Estimates, from a fitted model

Subject: Hf0.13Ta0.87 intermetallic ML-estimated elastic constant C12
Hi, the value is 120 GPa.

Subject: Ti5Sc4Ir3 intermetallic ML-estimated elastic constant C12
Hi, the value is 140 GPa.